The numbers that follow are not calculations or measurements: all are machine-learned estimates of what the specified method would give. Some random noise has been added.

The estimated r2SCAN+rVV10 number for the film-substrate work of separation (including relaxation, with the impurity remaining on the surface where it is more stable) of a layer of Cr(110) on a substrate of NaCl(001) (rock salt structure) with O at 0.56 monolayer coverage sandwiched between them (remark: this method failed a lab check: a work of adhesion's change between two substrates) is about 0.55 J/m2.
Turning to a complex of Cl on the Si sublattice and Y at a site normally held by Si at nearest-neighbour separation in Si, the estimated HSE06 binding energy (neutral pair relative to its separate neutral parts, positive if bound) amounts to about 3.36 eV.
The short answer is that the estimated HSE06 neutral-pair binding energy for one Te atom in place of a host As atom in the first coordination shell of a single In atom replacing B in zinc-blende BAs is about 0.6 eV.
Question: For a layer of Ag(111) on a substrate of rutile-type SnO2(100) with C at 2/3 monolayer coverage sandwiched between them (remark: this method failed a lab check: a work of adhesion's change between two substrates), what is the work of adhesion (energy per area to part the interface into relaxed surfaces, leaving the impurity where the energy is lower) in estimated r2SCAN+rVV10? Answer: 0.47 J/m².
Entry for the defect in silicon made by adding a single Cr interstitial to a vacancy decorated with one Bi on adjacent substitutional sites: estimated HSE06 incremental binding energy (separate cluster and interstitial minus the combined complex, all neutral) = about 2.21 eV.
Method: estimated r2SCAN+rVV10; property: work of separation (relaxed, with the impurity staying on whichever surface gives the lower energy); structure: the Pb(001)/TaSi2(11-21) (C40 structure) boundary decorated with Cl at 3.5 atoms per nm² (remark: this method has passed no lab check, and failed one on pairs that react); value: about 0.6 J/m².
The interface segregation energy for a single H interstitial at the interface of VN on Si(110) (remark: an idealized interface), according to estimated r2SCAN, is -1.61 eV.
Our estimated r2SCAN estimate of the bulk-to-interface transfer energy (dopant energy at the best interface site minus that in the semiconductor) for one S atom in place of a host Si atom at the plane of contact between Ti2In5 and Si(001) (remark: an idealized interface) is -3.1 eV.
Next is an extra Al atom between lattice sites immediately neighbouring Mo occupying one Zn site in zinc-blende ZnS, where estimated HSE06 puts the pair dissociation energy (energy needed to split the neutral pair into isolated neutral defects) at 2.45 eV.
If estimated HSE06 is used for a single Hf interstitial directly beside a single Ta interstitial in SiC (P63mc), the resulting neutral complex binding energy is 2.59 eV.
For a system consisting of one Pd atom in an interstitial position attached to a monovacancy with one Zn substituted in its first shell in germanium, the estimated HSE06 capture energy (drop in energy on adding one neutral interstitial to the neutral cluster) is 2.8 eV.
Within estimated HSE06, the interstitial trapping energy (energy before capture minus energy after, neutral charge states throughout) for the defect in silicon made by adding the Ti interstitial to the vacancy-dopant cluster MgV comes to about 2.4 eV.
Estimated r2SCAN puts the separation energy per unit area (after relaxation, impurity kept on the side that minimizes the energy) for an interface holding S at 1.00 monolayer coverage between Mo(110) and Sr-ended SrZrO3(101) (orthorhombic perovskite structure) (remark: not checked against measurements) at 0.2 J/m2.
The short answer is that the estimated r2SCAN relaxed work of adhesion for Pd(111)/rutile-type SnO2(110) with 14.0 atoms of O per square nanometre between film and substrate (remark: not checked against measurements) is 0.64 J/m².
